# Machine-learning estimates for possibly hypothetical materials

| Crystal | Space group | Theory | Remark | Result |
|---|---|---|---|---|
| a-SiYAlON (22.2 at.% Si, 11.3 at.% Y, 4.1 at.% Al, 52.4 at.% O and 10 at.% N) | - | ML-r2SCAN+rVV10 | a learned potential made the glass | energy of formation -2.9 eV per atom |
| manganese(II) sulfite | C2/m | ML-r2SCAN+rVV10 | - | compression modulus 56 GPa |
| crystalline Zr3HfN4 on an amorphous Al2O3 substrate, interfacial oxygen 7 nm⁻² | - | ML-DFT-r2SCAN | a learned potential made the glass; this method failed a lab check | eWF 4.8 eV |
| BaNiCoZn | R3m | ML-DFT-r2SCAN | - | estimated E_g 0.0 eV |
| Sn3Tc on an amorphous HfO2 substrate | - | ML-DFT-r2SCAN | a learned potential made the glass; this method failed a lab check | eWF 4.2 eV |
| β-Al0.75In0.5Ga0.75O3/β-AlIn0.25Ga0.75O3 heterostructure, (−201) orientation, at the in-plane lattice constant of β-Al0.75Ga1.25O3 | - | an ML model of a dielectric-dependent hybrid with spin–orbit coupling | this method failed a lab check | conduction band offset (β-AlIn0.25Ga0.75O3 relative to β-Al0.75In0.5Ga0.75O3) 0.5 eV |
| Sc2AgIrGa4 | Amm2 | ML-DFT-r2SCAN | - | estimated E_g 0.0 eV |
| Rh(001) on SnO(001) (litharge structure) | - | ML-r2SCAN+rVV10 with HSE06 band edges | - | n-type barrier height 0.1 eV |
| Ce2SrO2Te2 | P42/nmc | ML-r2SCAN+U and HSE06 | - | static dielectric constant ε_0 19 |
| LaSi2–BAs (110) interface | - | ML-DFT-r2SCAN | - | interfacial energy per unit area (γ_int) 0.2 J/m2 |
| PbRh2O4 | Pnma | ML-DFT-r2SCAN | - | electronic part of the relative permittivity at the r²SCAN level 12 |
| a-As–Te–Se (65 at.% As, 17 at.% Te and 18 at.% Se) | - | ML-r2SCAN+D3 | a learned potential made the glass | estimated E_gap (excl. tail states) 1.3 eV |
| P63/mmc RhTe(10-11) on I-42d CuBS2(110) | - | ML-r2SCAN+rVV10 with HSE06 band edges | this method failed a lab check | n-type barrier height 1.5 eV |
| C16H13FO3S | P-1 | ML-r2SCAN+rVV10 | - | formation enthalpy -0.2 eV per atom |
| AlTiTaN4(021) | Pmc21 | ML-DFT-r2SCAN | - | WF 5.3 eV |
| amorphous zinc bismuth gallium oxide (Bi/(Zn+Bi+Ga) = 0.33, Ga/(Zn+Bi+Ga) = 0.19) | - | ML-r2SCAN+rVV10 | a learned potential made the glass | elastic modulus 63 GPa |
| amorphous boron lead tantalum oxide (Pb/(B+Pb+Ta) = 0.07, Ta/(B+Pb+Ta) = 0.06) | - | ML-DFT-r2SCAN | a learned potential made the glass | static relative permittivity ε_r 5.3 |
| Ca3Mn on amorphous HfO2 | - | ML-DFT-r2SCAN | a learned potential made the glass; this method failed a lab check | eWF 3.3 eV |
| Zn3Cd2In3Ni8 | P2/c | ML-DFT-PBEsol | - | compression modulus 139 GPa |
| SrF2 (110)/SrTiO3 (100) | - | ML-r2SCAN+rVV10 with HSE06 band edges | - | valence band offset (SrF2 relative to SrTiO3) -2.9 eV |
| Li14Zr3InO2F25 | I4cm | ML-DFT-HSE06 | - | estimated E_g 6.5 eV |
| ordered Mg0.8Cd0.2Se | Cmc21 | ML-DFT-r2SCAN | - | optical dielectric constant 4.6 |
| WSe2 (0001)/Rb2PtS2 (011) | - | ML-r2SCAN+rVV10 with HSE06 band edges | - | valence band offset (WSe2 relative to Rb2PtS2) -0.6 eV |
| Fe3Cu(001) | P4/nmm | ML-RPBE | - | N adsorption energy (RPBE) -0.3 eV |